Fr2Pb2Ge2O7 in P-3, (0001)-oriented surface by ML-r2SCAN+rVV10 → surface energy 0.23 J/m2
amorphous As77Zn17Zr6 oxide by ML-r2SCAN (remark: a learned potential made the glass) → static dielectric constant 9.5